Surrogate-model predictions

| Crystal | Method | Remark | W$_{sep}$ [J/m^2] |
|---|---|---|---|
| Ti$_3$SiC$_2$ (0001) (P6$_3$/mmc) deposited on Ba$_4$Ta$_2$O$_9$ (0001) (P6$_3$/m) | ML-r²SCAN+rVV10 | this method failed a lab check: work of separation | 0.6 |
| MoSi$_2$ (001) (I4/mmm) deposited on InS (010) (Pnnm) | ML-r²SCAN+rVV10 | this method failed a lab check: work of separation | 1.53 |
| P4/mbm V3B2(100) on R-3m PdCoO2(01-12) | ML-r²SCAN+rVV10 | - | 3.83 |
| V (100) (Im$\bar{3}$m) deposited on Mo$_5$Si$_3$ (100) (I4/mcm) | ML-r²SCAN+rVV10 | - | 4.88 |
| Ti$_3$Al (10$\bar{1}$0) (P6$_3$/mmc) deposited on Ac (111) (Fm$\bar{3}$m) | ML-r²SCAN+rVV10 | - | 2.4 |
| Zr$_3$Te (110) (I$\bar{4}$) deposited on Ca$_3$SnO (110) (Pm$\bar{3}$m) | ML-r²SCAN+rVV10 | this method failed a lab check: work of separation | 1.49 |
| InNbO$_4$ (010) (P2/c) deposited on BaMoO$_4$ (001) (I4$_1$/a) | ML-r²SCAN+rVV10 | - | 0.79 |
| TaS$_2$ (0001) (P6$_3$/mmc) deposited on TlBr (100) (Pm$\bar{3}$m) | ML-r²SCAN+rVV10 | this method failed a lab check: work of separation | 0.3 |